Estimates, from a fitted model

Each compound, then its ML-estimated enthalpy of formation [eV/atom]
B5I9 is -0.08
KH2ClO is -1.50
O12P is -0.26
Sr0.09Zn0.91O is -1.90
RbCrF4 is -3.09
Cs3K(MoO4)2 is -2.24
Cs3BAs2 [P21/c, monoclinic] is -0.47
AlMo2 is -0.20
Sr4P3 is -1.25
CaSiTeO6 is -2.44